Estimates, from a fitted model

# ML-estimated band gap [eV]; ML-estimated enthalpy of formation [eV per atom]; ML-estimated highest phonon frequency [cm⁻¹]; ML-estimated Debye temperature [K]
Cr0.05Ce0.95ClO is 2.97, -3.44, 440, 320
TeMgGeS6 is 2.19, -0.54, 430, 251
Ca2Ir0.5Mo0.5O4 is 1.66, -2.62, 770, 412
Sc(TlSe)3 is 1.05, -0.89, 230, 138
AgGaZn2Te4 is 1.46, -0.44, 210, 204
Rb0.6Li1.4PdC2 is 2.48, -0.08, 2000, 272
Sn0.6Al0.4O2 is 4.40, -2.39, 830, 636
In3CoO6 is 2.22, -1.77, 660, 436